ML-r²SCAN+rVV10 predicts that amorphous Si0.77Al0.23O1.72N0.11 (remark: a learned potential made the glass) has a Young's modulus of elasticity of 84 GPa. ML-r²SCAN0 gives SrSnF6 (P312) a static dielectric constant κ of 5.00. ML-r²SCAN+rVV10 gives TaPo2Cl2 (2L) (remark: this method failed a lab check) a work of separation W_sep of 0.263 J/m². ML-r²SCAN+rVV10 predicts that the ditungsten carbide (101)/lead(001) interface (remark: this method failed a lab check) has a W_sep of 1.97 J/m².